Estimated by a model fitted to DFT

Compound  Space group  System  Method  Remark  Result
monoclinic HfO2  P2_1/c, #14  (Lu_{Hf}–P_{Hf}) defect complex  estimated HSE06  -  pair binding energy for Lu_{Hf}[1−] + P_{Hf}[1−] → (Lu_{Hf}-P_{Hf})[2−] (energy cost of separating the pair) 0.04 eV
wurtzite GaN  P6_3mc, #186  (Mn_{Ga}–Y_{Ga}) defect complex  ML-predicted HSE06  shallow levels aren't counted  E_c − ε(0/1−) 1.44 eV
MgO  Fm-3m  P on O's site next to a vacancy of Mg  surrogate HSE06  -  pair binding energy for P_{O}[1−] + V_{Mg}[2−] → (P_{O}-V_{Mg})[3−] (energy cost of separating the pair) -0.24 eV
La2O3  P-3m1  Cl migration by the interstitial mechanism, hexagonal, charge +1  ML-predicted HSE06  -  migration barrier 1.23 eV